Learned estimates of DFT results for known or invented materials (not calculations):

formula & space group & system & theory & remark & result \\
\hline
Mg2HgCdSe4 & I-42m & In on Cd's site, in the growth that favours it most & ML-r²SCAN+rVV10 with HSE06 band edges & further charges may be stable & defect formation energy at mid-gap -0.2 eV \\
glassy B0.49Si0.47Al0.04O1.73 & - & - & ML-r²SCAN+rVV10 & a learned potential made the glass & mass density 2.0 g cm⁻³ \\
ZnNi15Si8O32 & C2/m, #12 & - & ML-r²SCAN+U & - & modulus of rigidity 111 GPa \\
1L-WSSe (S side down) on an Al(110) electrode & - & - & ML-r²SCAN+rVV10 with HSE06 band edges & this method failed a lab check & electron Schottky barrier 0.3 eV \\